Machine-learning estimates, not calculations

Calculations on I4/mcm V5Si3(101) on I4/mcm Ir3Si(101) with ML-estimated r2SCAN+rVV10 yield a work of separation of 5.13 J/m².

With ML-estimated r2SCAN+rVV10, we obtain for NaCl-type ThGe(100) on α-Al(110) a work of separation of 1.59 J/m².